Estimates for ideal, clean interfaces

Task: estimate the ML-predicted r2SCAN+rVV10 result for P63/mmc NiAs(10-10) on F-43m NbRuSb(110) (remark: this method failed a lab check: work of separation).
Answer: W_sep 2.15 J/m²